Estimated by a model fitted to DFT

{"compound": "ZnTe", "space_group": "F-43m", "system": "interstitial zirconium diffusion, zinc-blende, charge +2", "method": "ML-r2SCAN", "migration barrier [eV]": 1.51}
{"compound": "SiC", "space_group": "P63mc", "system": "As migration by the interstitial mechanism, 4H, charge 0", "method": "ML-HSE06", "migration barrier [eV]": 1.72}
{"compound": "Sc2O3", "space_group": "Ia-3", "system": "interstitial Ta atom, q = +5, bixbyite", "method": "ML-r2SCAN", "long-range migration barrier [eV]": 2.51}
{"compound": "ZnS", "space_group": "F-43m", "system": "Bi migration by the interstitial mechanism, zinc-blende, charge +3", "method": "ML-predicted HSE06", "energy barrier for diffusion (excluding formation) [eV]": 1.33}
{"compound": "ZrO2", "space_group": "P21/c", "system": "Si migration by the interstitial mechanism, monoclinic, charge +2", "method": "estimated r2SCAN", "diffusion barrier [eV]": 2.6}
{"compound": "Pt", "system": "Se(Pt) diffusing via V(Pt), fcc", "method": "surrogate r2SCAN", "hopping barrier for long-range diffusion [eV]": 1.03}
{"compound": "fcc Au", "system": "vacancy-assisted O on Au sites (with V_Au)", "method": "ML-r2SCAN", "migration barrier [eV]": 0.4}
{"compound": "bulk 2H-MoS2", "system": "+1 state of the interstitial Sc atom", "method": "surrogate HSE06", "migration barrier [eV]": 1.45}
{"compound": "Ga2O3", "space_group": "C2/m", "system": "interstitially diffusing C in charge state +2, β-phase", "method": "ML-r2SCAN", "migration barrier [eV]": 1.25}
{"compound": "Ge", "system": "interstitially diffusing Re carrying total charge +1, diamond-cubic", "method": "estimated HSE06", "migration energy [eV]": 1.1}
{"compound": "SnO2", "space_group": "P42/mnm", "system": "vacancy-mediated Y diffusion, rutile, on Sn's site, paired with a vacancy of Sn, charge -5", "method": "surrogate r2SCAN", "migration barrier [eV]": 2.82}
{"compound": "TiO2", "system": "Be on Ti moving with a neighbouring V_Ti [-6], anatase", "method": "ML-estimated r2SCAN", "energy barrier for diffusion (excluding formation) [eV]": 1.89}